| Formula | Theory | Valence offset (film less substrate) [eV] |
|---|---|---|
| Fm-3m LiF(100)/P4_2/nmc ZrO2(100) stack | ML-r2SCAN+rVV10 with HSE06 band edges | -2.9 |
| R3c BiAlO3(11-20)/Cmc2_1 Si2N2O(010) stack | ML-r2SCAN+rVV10 with HSE06 band edges | -0.6 |